Compound, Space group, Case, Functional, Result
PbK2Br6, P4/mnc, "(111) slab, from the bulk band edges", ML-HSE, ionization energy 7.36 eV
NiLa4Si3, Pmm2, "Ni_La + La_Ni antisite pair, charge: 0", ML-r²SCAN, energy to exchange two nearby atoms 3.62 eV